Estimates, from a fitted model

ML-estimated average volume per atom [Å³]:
B4Rh4Ce 11.94
VAs3O7 14.31
Rb₂Ga₂Sb₃ 33.9
KSbOsCl₂O₄ (space group Pna2₁) 19.71
GdMgGe 22.7
LaFeIO₀.₉₇F₀.₀₃ 22.9
Ba₃Ga₂O₆ (space group I4/mmm) 15.99
HGd(MoO4)2 12.90